- cubic CoSi₂ (110) on cubic RbF (100): ML-r2SCAN+rVV10 with HSE06 band edges (remark: this method failed a lab check) electron barrier 4.28 eV